A fitted model's guesses for possibly hypothetical materials (not calculations)

Calculations on trigonal ordered Hf₀.₂₅Ti₀.₇₅Zn₂ [P3m1] with ML-r²SCAN yield an elastic constant (C13) of 67 GPa.
With ML-r²SCAN, we obtain for tetragonal Zr₂Ir₃AgAs₄ [P4̄m2] an elastic constant (C13) of 135 GPa.
With ML-r2SCAN+rVV10, we obtain for monoclinic NpPTeS₃ [C2/m] an elastic constant (C13) of 15 GPa.
Calculations on Ba3Co2SnO7 [P3121] with ML-r2SCAN+U and HSE06 yield an elastic constant (C13) of 66 GPa.
Calculations on orthorhombic MnPt₂ [Pnma] with ML-r²SCAN yield an elastic constant (C13) of 145 GPa.
Calculations on monoclinic Ca₄Ga₃FeB₅ [P2/m] with ML-r²SCAN yield an elastic constant (C13) of 22 GPa.
Calculations on Zr10Cd2Cu5Ni3 [Pccm] with ML-r²SCAN yield an elastic constant (C13) of 92 GPa.
With ML-r²SCAN, we obtain for tetragonal TbPdB [P4/nmm] an elastic constant (C13) of 83 GPa.
Calculations on triclinic BaMn₃Ga₂Sn₂Ir₁₅ [P1] with ML-r²SCAN yield an elastic constant (C13) of 118 GPa.
Calculations on rhombohedral Zn₂Mg₃SbH₈ [R3̄m] with ML-r2SCAN+U yield an elastic constant (C13) of 22 GPa.
With ML-r²SCAN, we obtain for hexagonal Sc₂RuMn₃ [P6₃/mmc] an elastic constant (C13) of 56 GPa.
Calculations on tetragonal Mg₂RhPt₂ [I4/mmm] with ML-r²SCAN yield an elastic constant (C13) of 121 GPa.